Q: What does ML-HSE06+D3 give for CuCd2GaSe4 (space group No. 121)?
A: The optical dielectric constant is 6.82.